# Values estimated by a neural network for possibly hypothetical materials

BaPtSc (space group P-1)
functional: ML-DFT (r2SCAN)
lowest plasmon energy: 9.3 eV

ZrCoAl₅ (space group P-6, #174), V_Zr[0]
functional: ML-DFT (r2SCAN)
vacancy-induced change in total magnetic moment: -0.001 μ_B